Surrogate-model predictions

surrogate r2SCAN+rVV10 run on Fm-3m Cu(110)/R-3m KSmS2(10-14) (remark: this method failed a lab check: work of separation) finished: work of separation W_sep = 1.09 J/m^2
surrogate r2SCAN+rVV10 run on Cmcm Fe3Al2Si4(010) on R3m BaTiO3(11-20) (remark: this method failed a lab check: work of separation) finished: work of separation W_sep = 1.92 J/m^2
surrogate r2SCAN+rVV10 run on Fm-3m YH2(111) on Pm-3m TbMg(100) finished: work of separation W_sep = 1.72 J/m^2
surrogate r2SCAN+rVV10 run on Fddd TiGe2(010)/P4/mmm TaRu(110) finished: work of separation W_sep = 3.52 J/m^2
surrogate r2SCAN+rVV10 run on interface between La(111) and Ti-ended Ti3SiC2(0001) (312 MAX structure) (remark: this method has passed no lab check, and failed one on pairs that react) finished: work of separation W_sep = 2.63 J/m^2
surrogate r2SCAN+rVV10 run on Im-3m Nb(110) on Pm-3m ScRh3(111) finished: work of separation W_sep = 4.71 J/m^2
surrogate r2SCAN+rVV10 run on Fd-3m TiW(111) [bcc (111)]/Fm-3m Co2MnSi(111) finished: work of separation W_sep = 5.03 J/m^2
surrogate r2SCAN+rVV10 run on Pm-3m SrTl(111)/Pm-3n V3Ge(111) finished: work of separation W_sep = 2.14 J/m^2
surrogate r2SCAN+rVV10 run on P-3m1 HfTe2(0001)/I41/amd CaCrO4(110) (remark: this method failed a lab check: work of separation) finished: work of separation W_sep = 0.23 J/m^2
surrogate r2SCAN+rVV10 run on I4/mmm Bi2O2Te(101) on Fd-3m Ge(111) finished: work of separation W_sep = 1.06 J/m^2
surrogate r2SCAN+rVV10 run on Pm-3m LaSn3(100)/I41/a CaMoO4(001) (remark: this method failed a lab check: work of separation) finished: work of separation W_sep = 0.94 J/m^2
surrogate r2SCAN+rVV10 run on I4/mcm W5Si3(110)/P4/nmm LaOF(100) (remark: this method failed a lab check: work of separation) finished: work of separation W_sep = 1.57 J/m^2